glassy Ge₄₂As₂₃Te₃₅; ML-r2SCAN with HSE06's shift (remark: a learned potential made the glass; this method failed a lab check); predicted Tauc gap energy E_T 0.41 eV
amorphous Si76Ca24 oxynitride with 43% N; ML-r2SCAN with HSE06's shift (remark: a learned potential made the glass; this method failed a lab check); predicted Tauc gap energy E_T 5.24 eV
glassy 61.9SiO₂·19B₂O₃·19CaO; ML-r2SCAN with HSE06's shift (remark: a learned potential made the glass; this method failed a lab check); predicted Tauc gap energy E_T 7.11 eV
glassy 51.5Nb₂O₅·33.3HfO₂·15.2ZrO₂; ML-r2SCAN with HSE06's shift (remark: a learned potential made the glass; this method failed a lab check); predicted Tauc gap energy E_T 4.24 eV
glassy Zr₀.₈Si₀.₁₃Sr₀.₀₇O₁.₄₇₆N₀.₃₀₂; ML-r2SCAN with HSE06's shift (remark: a learned potential made the glass; this method failed a lab check); predicted Tauc gap energy E_T 3.91 eV
glassy Mo₄₅In₁₃Te₄₂; ML-r2SCAN with HSE06's shift (remark: a learned potential made the glass; this method failed a lab check); predicted Tauc gap energy E_T 1.46 eV
glassy Ti₁₃Si₁₃Se₇₄; ML-r2SCAN with HSE06's shift (remark: a learned potential made the glass; this method failed a lab check); predicted Tauc gap energy E_T 1.57 eV
amorphous Hf30Zr29Mg22Si19 oxide; ML-r2SCAN with HSE06's shift (remark: a learned potential made the glass; this method failed a lab check); predicted Tauc gap energy E_T 5.51 eV
amorphous Ta52Al27Pb21 oxide; ML-r2SCAN with HSE06's shift (remark: a learned potential made the glass; this method failed a lab check); predicted Tauc gap energy E_T 4.45 eV
glassy 49.3P₂O₅·43.3ZrO₂·7.5TiO₂; ML-r2SCAN with HSE06's shift (remark: a learned potential made the glass; this method failed a lab check); predicted Tauc gap energy E_T 5.05 eV
amorphous Ta61Ti32Ga7 oxide; ML-r2SCAN with HSE06's shift (remark: a learned potential made the glass; this method failed a lab check); predicted Tauc gap energy E_T 4.36 eV
glassy 52.8Al₂O₃·28.8ZrO₂·7.2La₂O₃·11.2HfO₂; ML-r2SCAN with HSE06's shift (remark: a learned potential made the glass; this method failed a lab check); predicted Tauc gap energy E_T 5.69 eV